Surrogate-model predictions

Q: What does ML-r²SCAN+rVV10 give for Tl(0001) on TiO2(110) (rutile structure) (remark: this method failed a lab check: a work of adhesion's change between two substrates)?
A: The interfacial cleavage energy is 0.83 J/m².